Pm-3m Pd3Sn(111) on P63/mmc MgMoN2(10-12) / ML-r2SCAN+rVV10 with HSE06 band edges (remark: this method failed a lab check) / barrier height ΦBn 1.22 eV
Fm-3m Co2FeAl(100)/F-43m YNiBi(100) interface / ML-r2SCAN+rVV10 with HSE06 band edges (remark: this method failed a lab check) / barrier height ΦBn 0.21 eV
I4/mmm TiAl3(112)/R-3m Ba3P2O8(0001) interface / ML-r2SCAN+rVV10 with HSE06 band edges (remark: this method failed a lab check) / barrier height ΦBn 2.83 eV
P63/mcm Hf5Ge3(10-10) on I4mm Pb2ZrTiO6(110) [perovskite (100)] / ML-r2SCAN+rVV10 with HSE06 band edges (remark: this method failed a lab check) / barrier height ΦBn 0.36 eV
P6_3/mmc Ru(0001)/Pnnm RuSb2(010) interface / ML-r2SCAN+rVV10 with HSE06 band edges (remark: this method failed a lab check) / barrier height ΦBn -0.16 eV
I4/mmm ZrAl3(001)/P6_3mc AlN(10-10) interface / ML-r2SCAN+rVV10 with HSE06 band edges (remark: this method failed a lab check) / barrier height ΦBn 2.52 eV
Pnma Ni2Si(001) on C2/m As2Te3(001) / ML-r2SCAN+rVV10 with HSE06 band edges (remark: this method failed a lab check) / barrier height ΦBn 0.22 eV
Im-3m Na(111) on P-62m SrAs(10-10) / ML-r2SCAN+rVV10 with HSE06 band edges (remark: this method failed a lab check) / barrier height ΦBn -0.10 eV